Estimates for ideal, clean interfaces

Formula & Theory & Remark & Result \\
\hline
ZnTiO$_3$ (0001) (ilmenite type)/Re (0001) interface & ML-predicted r2SCAN+rVV10 & this method failed a lab check: a work of adhesion's change between two substrates & ideal work of separation (W$_{sep}$) 1.34 J/m^2 \\
tetragonal La$_2$O$_2$Te (103) with a δ-TaNi$_3$ (010) overlayer & ML-predicted r2SCAN+rVV10 & this method failed a lab check: work of separation & separation work 2.1 J/m^2 \\
P4/mbm V3B2(100) on Pm-3m LaZn(110) & ML-predicted r2SCAN+rVV10 & - & separation work 3.17 J/m^2 \\
face-centered cubic Pb (110) with a cubic CoSi$_2$ (110) overlayer & ML-predicted r2SCAN+rVV10 & - & separation work 1.67 J/m^2 \\
Fddd SrN6(011) on P-4m2 InGaAs2(112) [zincblende (110)] & ML-predicted r2SCAN+rVV10 & - & separation work 0.61 J/m^2 \\
Ca(111) on C-ended Ti3AlC(001) (antiperovskite structure) & ML-predicted r2SCAN+rVV10 & this method has passed no lab check, and failed one on pairs that react & ideal work of separation (W$_{sep}$) 1.63 J/m^2 \\
trigonal SiO$_2$ (10$\bar{1}$0) with a tetragonal Hf$_3$Ge$_2$ (100) overlayer & ML-predicted r2SCAN+rVV10 & this method failed a lab check: work of separation & separation work 3.02 J/m^2 \\
Ti-terminated Ti$_2$AlC (0001) (211 MAX type)/Re (0001) interface & ML-predicted r2SCAN+rVV10 & this method has passed no lab check, and failed one on pairs that react & ideal work of separation (W$_{sep}$) 5.29 J/m^2 \\
Fddd BaAu2P4(001) on I-42d AgGaS2(110) & ML-predicted r2SCAN+rVV10 & - & separation work 0.89 J/m^2 \\
P6/mmm MgB2(10-11) on R-3m KErS2(10-14) & ML-predicted r2SCAN+rVV10 & this method failed a lab check: work of separation & separation work 0.94 J/m^2 \\
orthorhombic Ir$_3$Si$_4$ (100) with a trigonal Ta$_2$C (01$\bar{1}$1) overlayer & ML-predicted r2SCAN+rVV10 & - & separation work 3.69 J/m^2 \\
NbSi$_2$ (0001) (C40 type)/V (110) interface & ML-predicted r2SCAN+rVV10 & this method has passed no lab check, and failed one on pairs that react & ideal work of separation (W$_{sep}$) 5.23 J/m^2 \\
tetragonal BaTiO$_3$ (100) with a tetragonal Sr$_3$Ti$_2$O$_7$ (001) overlayer & ML-predicted r2SCAN+rVV10 & - & separation work 2.97 J/m^2 \\
I-42d SiO2(101) on R-3 MgTiO3(0001) & ML-predicted r2SCAN+rVV10 & - & separation work 2.04 J/m^2 \\
Fm-3m KF(100) on Fm-3m SrS(100) & ML-predicted r2SCAN+rVV10 & - & separation work 0.37 J/m^2 \\
tetragonal SnO$_2$ (100) with a hexagonal Zr$_5$Ge$_3$ (10$\bar{1}$0) overlayer & ML-predicted r2SCAN+rVV10 & this method failed a lab check: work of separation & separation work 5.09 J/m^2 \\
cubic YZn (111) with an orthorhombic CuTe (001) overlayer & ML-predicted r2SCAN+rVV10 & - & separation work 1.62 J/m^2 \\
tetragonal BaTiO$_3$ (100) with a cubic ScN (100) overlayer & ML-predicted r2SCAN+rVV10 & - & separation work 1.41 J/m^2 \\
tetragonal NbP (101) with an orthorhombic Zr$_3$AlN (001) overlayer & ML-predicted r2SCAN+rVV10 & - & separation work 4.75 J/m^2 \\
hexagonal Ta$_2$GaC (0001) with an orthorhombic AuSn$_4$ (010) overlayer & ML-predicted r2SCAN+rVV10 & - & separation work 3.25 J/m^2 \\
cubic MnSe (100) with an A15 Nb$_3$Au (100) overlayer & ML-predicted r2SCAN+rVV10 & this method failed a lab check: work of separation & separation work 2.25 J/m^2 \\
Pm-3m SrMg(111) on Pm-3n Mo3Ge(111) & ML-predicted r2SCAN+rVV10 & - & separation work 2.44 J/m^2 \\
MgCu2-type YPt$_2$ (111) with a hexagonal Ti$_2$AlC (0001) overlayer & ML-predicted r2SCAN+rVV10 & - & separation work 4.86 J/m^2 \\
Pm-3m Ti3AlC(100) on P63/mmc Pt2Si3(10-10) & ML-predicted r2SCAN+rVV10 & - & separation work 2.86 J/m^2 \\